Approximate values from a learned model (not simulated directly)

Compound, Symmetry, Functional, Result
triclinic V₆Si₂Ge₄O₂₁F₆, #2, ML-r2SCAN+U+rVV10, F_vib including zero-point energy at 200 K 71.8 meV per atom
orthorhombic Ba₂MnS₃, #63, ML-r2SCAN+rVV10, band gap pressure coefficient -51 meV/GPa
monoclinic BaMn₂Sb₄S₁₁, #8, ML-r2SCAN, Young's modulus (Y) 38.5 GPa
cubic CdSrTiZrO₆, #216, ML-r2SCAN, universal elastic anisotropy index 0.072
monoclinic MnRh₈Pt₂, #12, ML-r2SCAN, bulk modulus B 253 GPa
monoclinic La₂Ni₃Zn₂, #14, ML-r2SCAN, solar absorptance of an opaque sample 40.2 %
monoclinic SiAu₆Sb₂, #12, ML-r2SCAN, DOS(EF) 0.338 per eV per atom
rhombohedral MgTiO₃(01-12)/tetragonal Si₃Ge(112) [diamond structure (110)] junction, -, ML-r2SCAN+rVV10, shortest interatomic distance across the interface 1.70 angstrom